Estimates for ideal, clean interfaces

formula	method	remark	work of separation [J/m^2]
cubic Al(110)/tetragonal WSi2(110)	estimated r2SCAN+rVV10	-	2.64
rhombohedral HgIn(01-12)/cubic Ni3Ge(100)	estimated r2SCAN+rVV10	-	3.04
cubic VIr3(100)/orthorhombic RuP2(101)	estimated r2SCAN+rVV10	this method failed a lab check: work of separation	4.6
cubic V3Sn(111)/hexagonal Dy(0001)	estimated r2SCAN+rVV10	-	3.16